Throughout this document, values are a machine-learned model's estimates of what the named functional would produce, not calculations or measurements. Some random noise has been added.

The ML-HSE06 functional places the defect-defect binding energy for Hf at an interstitial site as a nearest neighbour of substitutional Br in silicon (remark: all defects neutral) at 2.4 eV.
For the interface between Pb(111) and B-ended aluminium diboride-type TaB2(0001) containing a sheet density of 4.0e14 S atoms per cm² (remark: this method has passed no lab check, and failed one on pairs that react), the ML-r2SCAN+rVV10 film-substrate work of separation (including relaxation, with the impurity remaining on the surface where it is more stable) is 1.0 J/m².
The ML-r2SCAN impurity-modified work of separation for ZrO2(-111) (baddeleyite structure) coated with Rh(111), with 1.1e15 Cl atoms per square centimetre at the boundary (remark: not checked against measurements) is 0.3 J/m2.
What does ML-r2SCAN give for the dopant segregation energy (best interface site relative to the semiconductor interior, negative if the interface is preferred) of Sb on the Si sublattice at the junction of Hf5Ga3 and Si(001) (remark: an idealized interface)? -1.4 eV.
The ML-HSE06 value of the pairing energy (isolated neutral defects minus neutral pair, positive if bound) for C at a site normally held by As in the first coordination shell of a single Al interstitial in zinc-blende BAs is 2.09 eV.
Question: For an interface holding 3.2 B atoms per square nanometre between Al(111) and Li2O(111) (antifluorite structure) (remark: this method failed a lab check: a work of adhesion's change between two substrates), what is the relaxed work of separation (impurity left on the energetically preferred surface) in ML-r2SCAN+rVV10? Answer: 1.1 J/m².
Density functional theory with ML-HSE06 puts the attachment energy (one extra neutral interstitial joining a neutral cluster, positive if bound) for a vacancy whose nearest neighbours include four Be in germanium after capturing one N atom in an interstitial position at 4.92 eV.
ML-HSE06 pair binding energy (neutral charge states, negative if unbound) for the first-neighbour pair formed by one Zr atom in an interstitial position and one Hf atom in place of a host Ge atom in germanium: 1.5 eV.
ML-HSE06 | the dopant-decorated vacancy Bi2Se2V in germanium (remark: all defects neutral) | total binding energy | about 7.9 eV
System: vanadium at an interstitial site sitting between the Nb film and the SiGe(110) surface (remark: an idealized interface); functional: ML-r2SCAN; segregation energy: -2.2 eV.
In this work, the impurity-modified work of separation for the In(101)/B-ended MgB2(0001) (aluminium diboride structure) boundary decorated with 9.5 atoms of Mg per square nanometre (remark: this method has passed no lab check, and failed one on pairs that react) at the ML-r2SCAN+rVV10 level is 1.4 J/m².
Property: relaxed separation energy per unit area; system: rutile-type TiO2(110) coated with Ag(111), with H at 0.19 monolayer coverage at the boundary (remark: this method failed a lab check: a work of adhesion's change between two substrates); ML-r2SCAN+rVV10 value: about 1.0 J/m2.
For the pair dissociation energy (energy needed to split the neutral pair into isolated neutral defects) of a single Ru interstitial paired with a single F interstitial at nearest-neighbour distance in BAs (F-43m), ML-HSE06 yields about 1.79 eV.
Our ML-r2SCAN+rVV10 estimate of the work of adhesion (energy per area to part the interface into relaxed surfaces, leaving the impurity where the energy is lower) for a layer of Cr(110) on a substrate of Ta-ended TaN(10-12) (tungsten carbide structure) with B at 0.56 monolayer coverage sandwiched between them (remark: this method has passed no lab check, and failed one on pairs that react) is 4.55 J/m2.
Q: What is the ML-HSE06 defect binding energy (pair and separate parts all uncharged, positive means bound) for a substitutional C atom and the Hf interstitial side by side in Si (Fd-3m)? A: about 0.13 eV.
ML-r2SCAN | the H_i defect where TiGe2 meets Ge(111) (remark: an idealized interface) | interfacial dopant segregation energy | about -0.7 eV
If you need the pair binding energy (energy of the isolated neutral defects minus that of the neutral pair) for Si occupying one Ge site next to the Br-on-Ge substitution in germanium, ML-HSE06 gives -0.1 eV.
